| compound | symmetry | method | incompressibility [GPa] |
|---|---|---|---|
| ScMnSb3P2S12 | P1 | ML-r2SCAN+rVV10 | 25.8 |
| Ca2 N3 Ta1 | No. 70 | ML-r²SCAN | 154 |
| Ca1 O12 Sn3 Ti4 | No. 15 | ML-r2SCAN+U+rVV10 | 70 |
| Cd1 Cu1 Hf1 | No. 216 | ML-r²SCAN | 112 |
| Al1 Co1 Mg1 Sc1 | No. 216 | ML-r²SCAN | 84 |
| Al1 B1 Ge1 Se4 | No. 1 | ML-r²SCAN | 31.4 |
| Bi2 C3 Ti2 Zr2 | No. 164 | ML-PBEsol | 85 |
| Th2Ti5Al2InRe4 | Cmmm | ML-r²SCAN | 143 |